# Values estimated by a neural network for real and hypothetical materials (not first-principles results)

Within ML-r²SCAN+rVV10, C<sub>20</sub>H<sub>12</sub>ClFSe<sub>2</sub>S [P-1] is found to have a hole mass of 6.1 m_e.
Within ML-r²SCAN+rVV10, Np<sub>3</sub>Tl<sub>6</sub>ZnBr<sub>23</sub> (neptunium thallium zinc bromide) [P321] is found to have a hole mass of 3.3 m_e.
Within ML-r2SCAN, LiGa(SeO3)2 [Pnma] is found to have a hole mass of 2.79 m_e.
Within ML-r2SCAN, BaVSe<sub>2</sub> (barium vanadium selenide) [R-3m] is found to have a hole mass of 3.16 m_e.
MgBeGeO4 [Pnma] was studied in ML-r2SCAN, where its hole mass equals 2.88 m_e.
GeSe<sub>4</sub>Sr<sub>2</sub> [P2<sub>1</sub>] was studied in ML-r²SCAN+rVV10, where its hole mass equals 1.04 m_e.
CaHfCl<sub>6</sub> (calcium hafnium chloride) [C2/m] was studied in ML-r²SCAN+rVV10, where its hole mass equals 2.29 m_e.
Within ML-r²SCAN+rVV10, Rb2Li2CdP2 [R-3m] is found to have a hole mass of 1.11 m_e.
Within an ML model of a calculation of effective masses (r²SCAN on HSE06's structure, without spin-orbit coupling), tristrontium tungstate (Sr<sub>3</sub>WO<sub>6</sub>) [P2<sub>1</sub>/c] is found to have a mean hole mass of 6.3 mₑ.
Within ML-r2SCAN, LiPt2Se4 [P2/m] is found to have a hole mass of 0.95 m_e.
Ac<sub>3</sub>Al<sub>14</sub>Co<sub>4</sub>La<sub>3</sub>O<sub>36</sub> [P-1] was studied in ML-r2SCAN, where its hole mass equals 10.4 m_e.
Mg<sub>5</sub>Ni<sub>3</sub>Ta<sub>4</sub>O<sub>18</sub> (magnesium nickel tantalum oxide) [P3] was studied in ML-r²SCAN+U, where its hole mass equals 9.0 m_e.
Within ML-r²SCAN+U, Li<sub>4</sub>MnPdO<sub>6</sub> (lithium manganese palladium oxide) [C2] is found to have a hole mass of 4.1 m_e.
Within ML-r2SCAN, InTiNbO6 [P-31c] is found to have a hole mass of 2.68 m_e.
SrCaAg2Br6 [R3] was studied in ML-r²SCAN+rVV10, where its hole mass equals 2.11 m_e.
Within ML-r2SCAN, Ce1 I3 O9 [P2<sub>1</sub>/c, monoclinic] is found to have a hole mass of 47 m_e.
FGeO<sub>3</sub>P [P2<sub>1</sub>/c] was studied in ML-r²SCAN+rVV10, where its hole mass equals 2.14 m_e.
Within ML-r²SCAN+U+rVV10, K<sub>2</sub>MnCoI<sub>6</sub> (potassium manganese cobalt iodide) [P2<sub>1</sub>] is found to have a hole mass of 1.77 m_e.
Within ML-r2SCAN, Rb<sub>12</sub>Mn<sub>3</sub>NiH<sub>20</sub> (rubidium manganese nickel hydride) [P-1] is found to have a hole mass of 20.9 m_e.
Within ML-r²SCAN+rVV10, MoO2(SeO3) [P-1] is found to have a hole mass of 1.50 m_e.
Within ML-r2SCAN, Ba<sub>7</sub>MgO<sub>16</sub>SSb<sub>6</sub> [P6<sub>3</sub>mc] is found to have a hole mass of 2.62 m_e.
Fr9K8CrFe7Cl34 [P21] was studied in ML-r²SCAN+U+rVV10, where its hole mass equals 34 m_e.
Ca<sub>3</sub>Mg<sub>12</sub>O<sub>36</sub>Ru<sub>8</sub>Sr [P-3m1] was studied in ML-r2SCAN, where its hole mass equals 5.1 m_e.
Cs<sub>2</sub>LiSb (cesium lithium antimonide) [Cmcm] was studied in ML-r²SCAN+rVV10, where its hole mass equals 2.88 m_e.
Sc<sub>7</sub>Br<sub>10</sub> (scandium bromide) [C2/m] was studied in ML-r2SCAN, where its hole mass equals 6.0 m_e.
NPSr<sub>3</sub> [P1] was studied in ML-r2SCAN, where its hole mass equals 1.34 m_e.
Within ML-r²SCAN+rVV10, Fr2Li12Y3I18Br5 [P-1] is found to have a hole mass of 1.96 m_e.
Within ML-r²SCAN+rVV10, Sr<sub>2</sub>PaSb<sub>3</sub> (strontium protactinium antimonide) [C2/m] is found to have a hole mass of 1.31 m_e.
Zn<sub>15</sub>PdSn<sub>8</sub>O<sub>32</sub> (zinc palladium tin oxide) [P-1] was studied in ML-r2SCAN, where its hole mass equals 8.6 m_e.
Ba13Sn8Ge6As22 [I-42m] was studied in ML-r²SCAN+rVV10, where its hole mass equals 2.04 m_e.
Ba<sub>2</sub>PrRuO<sub>6</sub> (barium praseodymium ruthenium oxide) [Fm-3m] was studied in ML-r2SCAN, where its hole mass equals 2.62 m_e.
Al<sub>12</sub>InAg<sub>3</sub>O<sub>21</sub> (aluminum indium silver oxide) [Cmcm] was studied in ML-r2SCAN, where its hole mass equals 6.8 m_e.